# ML estimates for materials that may not exist (not first-principles results)

Vacancy-mediated Ti self-diffusion in hexagonal WTi7 in P-6m2, hexagonal (path: the easiest) was studied in ML-r²SCAN on a learned potential's paths, where its diffusion barrier equals 0.6 eV.